Surrogate-model predictions for real and hypothetical materials:

We ran ML-r2SCAN meta-GGA on the NbGe2/c-BN(110) metal-semiconductor junction and found that its interface energy per unit area is 3.77 J/m2. We ran ML-r2SCAN+U on the (2-1-16) surface plane of GdCrF6 (gadolinium chromium fluoride) (R-3, No. 148) (from the bulk band edges) and found that its ionization energy is 8.22 eV. When As1 S3 Sr1 (P21/c, No. 14) is calculated with ML-r2SCAN+rVV10, the electron band mass is 2.03 m0. We ran ML-r2SCAN meta-GGA on the (130) surface of Tm2PdO5 (P42/n) and found that its OH adsorption energy (r2SCAN) is 0.08 eV.